Estimates, from a fitted model

For each compound: ML-estimated P-wave velocity [km/s]; ML-estimated energy of formation [eV/atom]; ML-estimated shear modulus G [GPa]; ML-estimated fusion temperature [K]
CaCoSb: 4.45, -0.59, 35.6, 1458
CsCd3Ga4Cu3Se12: 3.64, -0.71, 20.3, 1219
ScCoSeO: 5.3, -1.92, 40.7, 1657
monoclinic S$_5$V$_2$ (C2/c): 4.77, -0.83, 25.7, 1044
tetragonal Ca$_{0.86}$La$_{0.14}$Co$_{1.89}$As$_2$ (I4/mmm): 4.77, -0.65, 46.9, 1440
monoclinic AlN$_3$O$_9$ (P2$_1$/c): 4.22, -0.79, 12.5, 460
Cu$_{0.11}$Ag$_{0.89}$InTe$_2$: 3.21, -0.30, 14.7, 1003
Cu$_{0.94}$Au$_{0.06}$: 4.59, -0.01, 49.7, 1268
Na3AlAs4Eu3: 3.69, -1.02, 23.3, 1409
monoclinic Sb$_2$Zn (C2/c): 3.68, -0.11, 24.4, 793
Y0.01Mg2.99N2: 9.1, -0.96, 83, 2009
Cs$_2$KO$_4$P: 3.50, -2.48, 13.4, 1208
Be$_2$O$_4$Se: 5.9, -2.14, 38.1, 1182
monoclinic LaNO$_4$ (C2/c): 4.84, -1.86, 26.3, 1226
Mg$_2$Si$_{0.39}$Sn$_{0.3}$Ge$_{0.3}$Bi$_{0.01}$: 6.0, -0.29, 41.5, 1244
Na$_{0.1}$Ag$_{0.9}$LuTe$_2$: 3.04, -0.99, 20.5, 1366